ML-r²SCAN predicts that Ba2Pb2Cu2TaO8Br (space group P4/mmm) has an effective hole mass parallel to the ab plane of 0.41 m_0.
ML-r²SCAN+rVV10 predicts that InIClF (space group R3m) has an effective hole mass parallel to the ab plane of 1.12 m_0.
ML-r²SCAN+rVV10 gives BrCl₇Mg₄ (space group #156) an effective hole mass parallel to the ab plane of 3.4 m_0.
ML-r²SCAN predicts that Cl₆KNaRe (space group #163) has an effective hole mass parallel to the ab plane of 10.4 m_0.